Estimated by a model fitted to DFT

| formula | functional | remark | work of separation [J/m²] |
|---|---|---|---|
| Ge(100) with a TiAlN2(001) [rock salt (100)] overlayer | ML-r2SCAN+rVV10 | this method failed a lab check: work of separation | 2.1 |
| P21/c MoO2(10-1) on R-3m AgScO2(0001) | ML-r2SCAN+rVV10 | this method failed a lab check: work of separation | 1 |
| CaO2(001) with a Nb3B4(001) overlayer | ML-r2SCAN+rVV10 | this method failed a lab check: work of separation | 6.7 |
| NdSe(100) with a Pt6Si5(001) overlayer | ML-r2SCAN+rVV10 | - | 2.1 |
| Mn2Au(110) with a V3B4(112) overlayer | ML-r2SCAN+rVV10 | - | 3.4 |
| Y2C(0001) with a Mo2GaC(10-10) overlayer | ML-r2SCAN+rVV10 | - | 2.2 |
| I4/mmm MoSi2(001) on P63/mmc MnTe(10-10) | ML-r2SCAN+rVV10 | this method failed a lab check: work of separation | 0.9 |
| MgSiN2(100) with an OsSi(110) overlayer | ML-r2SCAN+rVV10 | - | 2.9 |